Rough figures, taken from calculations and perturbed at random

monoclinic HfO2, substitutional Ta on the Hf sublattice beside N replacing an O atom by approximate HSE06 => -1/-2 level relative to the VBM 4.92 eV
monoclinic ZrO2, Nb_Zr substitutional defect directly beside the Si_Zr substitutional defect by approximate HSE06 (remark: some electrons of Nb_Zr–Si_Zr(-2) may be the host's own) => (-1/-2) level measured from the valence band maximum 4.68 eV
wurtzite AlN, Y on Al's site next to a vacancy of N by approximate HSE06 => (0/-1) level measured from the valence band maximum 4.13 eV
zircon-type HfSiO4, Ti on Hf's site next to a vacancy of O by approximate HSE06 => transition level above valence band (+1/0) 3.77 eV